Approximate values from a learned model for real and hypothetical materials

ML-r²SCAN run on Ca4RhSn8 (Pmm2) finished: shear modulus = 23.7 GPa
ML-r²SCAN run on PtRhHf (P6₃/mmc, No. 194) finished: shear modulus = 45.6 GPa
ML-r²SCAN run on AlFe₃Zr₄ (P4/mmm, No. 123) finished: shear modulus = 46.2 GPa
ML-r²SCAN run on Pt₆MgY (P4/mmm, No. 123) finished: shear modulus = 77 GPa
ML-r²SCAN run on InZn₃Ca₃ (C2/m, No. 12) finished: shear modulus = 20.0 GPa
ML-r²SCAN run on MnPd8 (I4/mmm) finished: shear modulus = 57 GPa
ML-r²SCAN run on Rh₄SrB₄ (Cmmm, No. 65) finished: shear modulus = 98 GPa
ML-r²SCAN run on Zn4SrO5 (C2/m) finished: shear modulus = 45.8 GPa
ML-r2SCAN+U run on BaCrSnN₃O₁₂ (R3̄, No. 148) finished: shear modulus = 25.9 GPa
ML-GGA-PBEsol run on NiWB (Pnma, No. 62) finished: shear modulus = 172 GPa
ML-r²SCAN run on Pt₂GeCd₄ (R3̄m, No. 166) finished: shear modulus = 20.0 GPa
ML-r2SCAN+rVV10 run on Cs₂WO₃F₄ (Cmc2₁, No. 36) finished: shear modulus = 8.9 GPa
ML-r²SCAN run on H₁₂AgIn₁₃Se₂₆ (R3, No. 146) finished: shear modulus = 11.7 GPa
ML-r²SCAN run on Ag₂ZnLi₂Ge₂Te₄S₃ (P1̄, No. 2) finished: shear modulus = 14.2 GPa
ML-r2SCAN+U run on Ni₂Y₂O₅ (Pmc2₁, No. 26) finished: shear modulus = 61 GPa
ML-r²SCAN run on Sc3Cu2Zn7 (R-3m) finished: shear modulus = 54 GPa